Machine-learning estimates, not calculations

Task: estimate the ML-HSE06 result for the barium–vacancy complex (Ba_Hf–V_Hf) in polar orthorhombic HfO₂ in Pca2₁, no. 29.
Answer: binding energy (positive if they attract) (Ba_Hf(-2) + v_Hf(-2) → Ba_Hf–v_Hf(-4)) 1.09 eV

Q: What does ML-estimated HSE06 give for the beryllium–silicon complex (Be_Ga–Si_Zn) in InGaZnO₄ in P2/m, no. 10 (compositionally ordered alloy)?
A: The binding energy (positive if they attract) (Be_Ga(0) + Si_Zn(+2) → Be_Ga–Si_Zn(+2)) is 0.17 eV.

Task: estimate the estimated HSE06 result for the tellurium–carbon complex (Te_Ge–Cᵢ) in diamond-cubic Ge.
Answer: binding energy (positive if they attract) (Te_Ge(+2) + C_i(-1) → Te_Ge–C_i(+1)) 0.93 eV

Task: estimate the ML-predicted HSE06 result for iron in an interstitial position neighboring vanadium in an interstitial position in Si-I (remark: shallow levels aren't counted).
Answer: transition level above valence band (+1/0) 0.89 eV

Q: What does ML-estimated HSE06 give for the arsenic–antimony complex (As_C–Sb_Si) in 4H-SiC?
A: The binding energy (positive if they attract) (As_C(+1) + Sb_Si(+1) → As_C–Sb_Si(+2)) is -0.8 eV.

Q: What does ML-estimated HSE06 give for the strontium–oxygen complex (Sr_Si–Oᵢ) in alpha-quartz SiO₂ in P3₂21, no. 154 (remark: shallow levels aren't counted)?
A: The transition level above valence band (+1/0) is 1.4 eV.

Task: estimate the ML-estimated HSE06 result for Y on Sc's site next to interstitial Cu in cubic Sc2O3 in Ia-3.
Answer: binding energy (positive if they attract) (Y_Sc(0) + Cu_i(+1) → Y_Sc–Cu_i(+1)) 0.12 eV

Task: estimate the ML-HSE06 result for the lutetium–vacancy complex (Lu_La–V_O) in rhombohedral LaAlO₃ (remark: shallow levels aren't counted).
Answer: transition level above valence band (+2/+1) 3.62 eV

Q: What does surrogate HSE06 give for the arsenic–hydrogen complex (As_N–Hᵢ) in sinoite (Si₂N₂O)?
A: The binding energy (positive if they attract) (between neutral defects) is 0.58 eV.

Task: estimate the estimated HSE06 result for S on O's site next to interstitial H in alpha-SnO in P4/nmm.
Answer: binding energy (positive if they attract) (Fermi level at the valence band's top) 0.15 eV

Q: What does ML-estimated HSE06 give for the lanthanum–silicon complex (La_Y–Si_Y) in C-type Y₂O₃ (remark: shallow levels aren't counted)?
A: The transition level below conduction band (-2/-3) is 0.12 eV.

Q: What does ML-HSE06 give for the lanthanum–selenium complex (La_Ge–Se_O) in α-quartz GeO₂?
A: The binding energy (positive if they attract) (La_Ge(+1) + Se_O(+2) → La_Ge–Se_O(+3)) is 2.76 eV.

Task: estimate the ML-HSE06 result for interstitial sulfur (Sᵢ) diffusion in zinc blende ZnTe (2- charge state).
Answer: migration barrier 1.33 eV

Task: estimate the estimated HSE06 result for Br on O's site next to interstitial Cu in alpha-Al2O3 in R-3c.
Answer: binding energy (positive if they attract) (Br_O(-1) + Cu_i(-1) → Br_O–Cu_i(-2)) 0.77 eV

Task: estimate the estimated r2SCAN result for interstitial palladium (Pdᵢ) diffusion in wurtzite AlN (1+ charge state).
Answer: migration barrier 0.99 eV

Task: estimate the surrogate r2SCAN result for Mn migration by the interstitial mechanism in GaN in P63mc (wurtzite, charge +3).
Answer: migration barrier 1.33 eV